Surrogate-model predictions

estimated HSE06 predicts that Mg incorporated on the C sublattice neighboring vanadium incorporated on the Si sublattice in 4H-carborundum has a binding energy of the complex (neutral defects, isolated defects minus complex) of 1.84 eV.

surrogate HSE06 predicts that the N–vacancy complex (NO–VHf) in baddeleyite-type hafnium(IV) oxide has a binding energy of the complex (N_O⁺¹ + V_Hf⁰ → (N_O-V_Hf)⁺¹, isolated defects minus complex) of 5.13 eV.